Estimates, from a fitted model

compound | ML-estimated lattice component of the thermal conductivity [W/(m K)]
AlGeTe3, 1.52
Nb0.85Co0.99In0.01Sb (niobium cobalt indium antimonide), 4.26
TbZn2As2, 3.78
As2S [P21/c, #14], 2.77
Sr2LuMoO6, 2.62
Ta0.81Co0.6Fe0.4Sb, 2.81
Ge0.0264In0.6336Pd0.906Au0.434, 1.04
TaNiIn intermetallic [F-43m, #216], 7.3
Sc3GeSe2, 7.8
Ca0.92Yb0.08Cd2Sb2, 1.01
CoV4Se8 (cobalt vanadium selenide) [P63/mmc, #194], 3.80
WAuSn intermetallic, 3.00
Ir0.16Nb0.64CoSb, 3.09
CsCoAs, 2.44
Li2CdGeSe4, 2.50
Ce0.91Fe3.2Os0.8Sb11.97 [Im-3], 1.48
Li2HgGeTe4, 0.66
Sr5In2Bi6 intermetallic, 0.67
Eu2Sb2Cd, 0.55
K0.75BaNa0.25SbS3, 0.66
RuGe0.32Sb2Te0.68, 1.70
HfAg2Te3 (hafnium silver telluride), 0.465
Nb0.8CoSb0.8Bi0.2, 3.43
BaCd2Bi2 intermetallic, 1.30